Rough figures, taken from calculations and perturbed at random

1. alpha-quartz SiO2, carbon–magnesium defect pair (C_Si–Mg_Si): approximate HSE06 (remark: C_Si–Mg_Si(+2) can rearrange into a lower defect; the host may rearrange around C_Si–Mg_Si(+2); the host may rearrange around C_Si–Mg_Si(+1); C_Si–Mg_Si can rearrange into a lower defect) (2+/1+) defect level above the top of the valence band 0.68 eV
2. monoclinic HfO2 [P21/c], In on Hf's site next to Mg on Hf's site: approximate HSE06 (remark: the host may rearrange around In_Hf–Mg_Hf(+1); the host may rearrange around In_Hf–Mg_Hf(0)) (1+/0) defect level above the top of the valence band 0.06 eV